Task: estimate the ML-r2SCAN meta-GGA result for Ta4W in I4/m.
Answer: reflectance (550 nm) 45.7 %